formula; symmetry; system; theory; remark; result
PdNiS₂; P4₂/m; H at an interstitial site; an ML model of the study of a defect (r²SCAN+rVV10, against HSE06's band edges); further charges may be stable; E_form (mid-gap Fermi level, growth conditions favoring the defect) 0.61 eV
ZnGaPS; C2; I on S's site, in the growth that favours it most; ML-r²SCAN+rVV10 with HSE06 band edges; further charges may be stable; E_form (EF at midgap) 1.46 eV
GeSi7; P-43m; Bi on Ge's site, in the growth that favours it most; ML-r²SCAN with HSE06 band edges; further charges may be stable; E_form (EF at midgap) 1.40 eV
Ag2BeSiS4; I-4; interstitial C; an ML model of the study of a defect (r²SCAN, against HSE06's band edges); further charges may be stable; E_form (mid-gap Fermi level, growth conditions favoring the defect) 4.03 eV
GaAl₃Sb₂As₂; P4̄m2; Mg-for-Al substitution; an ML model of the study of a defect (r²SCAN+rVV10, against HSE06's band edges); further charges may be stable; E_form (mid-gap Fermi level, growth conditions favoring the defect) 0.36 eV
scandium disilicate; Fd3̄m; N-for-O substitution, in the growth limit that most favours this defect; ML-r²SCAN with HSE06 band edges; further charges may be stable; E_form (EF at midgap) 1.65 eV
Cu₂ZnSiTe₃S; Cm; Na-for-Zn substitution; an ML model of the study of a defect (r²SCAN, against HSE06's band edges); further charges may be stable; E_form (mid-gap Fermi level, growth conditions favoring the defect) 0.32 eV
Ge₂P₂S₆; Pc; F-for-S substitution, in the growth limit that most favours this defect; ML-r²SCAN+rVV10 with HSE06 band edges; further charges may be stable; E_form (EF at midgap) 1.10 eV
sulphur trioxide; P2₁/c; H at an interstitial site, in the growth limit that most favours this defect; ML-r²SCAN with HSE06 band edges; further charges may be stable; E_form (EF at midgap) 1.32 eV
NaGa₅O₈; F4̄3m; H at an interstitial site; an ML model of the study of a defect (r²SCAN, against HSE06's band edges); further charges may be stable; E_form (mid-gap Fermi level, growth conditions favoring the defect) -0.08 eV
Mg₃Te₂S; Cc; S on the Te site, in the growth limit that most favours this defect; ML-r²SCAN with HSE06 band edges; further charges may be stable; E_form (EF at midgap) 0.25 eV
yttrium arsenate; I4₁/amd; Zn at an interstitial site, in the growth limit that most favours this defect; ML-r²SCAN with HSE06 band edges; further charges may be stable; E_form (EF at midgap) 1.87 eV
germanium monosulfide; P2₁2₁2₁; S self-interstitial; an ML model of the study of a defect (r²SCAN, against HSE06's band edges); further charges may be stable; E_form (mid-gap Fermi level, growth conditions favoring the defect) 1.65 eV
Hf₂Ag₄S₃O₃; Cmce; P-for-S substitution, in the growth limit that most favours this defect; ML-r²SCAN+rVV10 with HSE06 band edges; further charges may be stable; E_form (EF at midgap) 2.38 eV
Ca₂Ge₇O₁₆; P4̄b2; O-site vacancy, in the growth limit that most favours this defect; ML-r²SCAN with HSE06 band edges; further charges may be stable; E_form (EF at midgap) 0.56 eV
CaBi₂O₆; P3̄1m; Cu at an interstitial site; an ML model of the study of a defect (r²SCAN, against HSE06's band edges, with one trapped carrier's self-interaction removed); further charges may be stable; E_form (mid-gap Fermi level, growth conditions favoring the defect) -0.04 eV
Ba₂SrAs₄; Fdd2; Sr-site vacancy, in the growth limit that most favours this defect; ML-r²SCAN+rVV10 with HSE06 band edges; further charges may be stable; E_form (EF at midgap) 2.07 eV
CdGaSbS; R3m; Bi on Cd's site, in the growth that favours it most; ML-r²SCAN+rVV10 with HSE06 band edges; further charges may be stable; E_form (EF at midgap) 1.18 eV
CdSnF6; R-3; N on Sn's site, in the growth that favours it most; ML-r²SCAN with HSE06 band edges; further charges may be stable; E_form (EF at midgap) 4.73 eV
SbOF; Pnma; O on F's site, in the growth that favours it most; ML-r²SCAN+rVV10 with HSE06 band edges; further charges may be stable; E_form (EF at midgap) 0.09 eV
MgTi₂O₂(PO₄)₂; P2₁/c; H at an interstitial site, in the growth limit that most favours this defect; ML-r²SCAN with HSE06 band edges; further charges may be stable; E_form (EF at midgap) -0.31 eV
LiCaN; P2₁/c; N self-interstitial, in the growth limit that most favours this defect; ML-r²SCAN with HSE06 band edges; further charges may be stable; E_form (EF at midgap) 1.90 eV
AuInSe₂; Cc; Au on the Se site, in the growth limit that most favours this defect; ML-r²SCAN with HSE06 band edges; further charges may be stable; E_form (EF at midgap) 1.53 eV
Na₁₁Mg₂Cl₁₅; P3m1; Mg-site vacancy, in the growth limit that most favours this defect; ML-r²SCAN with HSE06 band edges; further charges may be stable; E_form (EF at midgap) 0.83 eV
SrGd₂O₄; C2/m; Na at an interstitial site, in the growth limit that most favours this defect; ML-r²SCAN+rVV10 with HSE06 band edges; further charges may be stable; E_form (EF at midgap) 0.37 eV
FrAgO; I4/mmm; Fr self-interstitial, in the growth limit that most favours this defect; ML-r²SCAN+rVV10 with HSE06 band edges; further charges may be stable; E_form (EF at midgap) 1.15 eV
Zn₂SnSiP₄; I4̄; As-for-Si substitution, in the growth limit that most favours this defect; ML-r²SCAN with HSE06 band edges; further charges may be stable; E_form (EF at midgap) 1.17 eV
Sm₂GeO₅; P1̄; Ge self-interstitial, in the growth limit that most favours this defect; ML-r²SCAN with HSE06 band edges; further charges may be stable; E_form (EF at midgap) 3.02 eV
EuAl₂As₂O₇; R32; Ga-for-Eu substitution, in the growth limit that most favours this defect; ML-r²SCAN with HSE06 band edges; further charges may be stable; E_form (EF at midgap) 2.24 eV
ZnInAsSe; R3m; Mg-for-Zn substitution; an ML model of the study of a defect (r²SCAN+rVV10, against HSE06's band edges); further charges may be stable; E_form (mid-gap Fermi level, growth conditions favoring the defect) 0.22 eV
cadmium diphosphide; P4₃2₁2; H at an interstitial site; an ML model of the study of a defect (r²SCAN, against HSE06's band edges); further charges may be stable; E_form (mid-gap Fermi level, growth conditions favoring the defect) 1.55 eV
RhSbP; P2₁/c; Pt-for-P substitution, in the growth limit that most favours this defect; ML-r²SCAN with HSE06 band edges; further charges may be stable; E_form (EF at midgap) 1.78 eV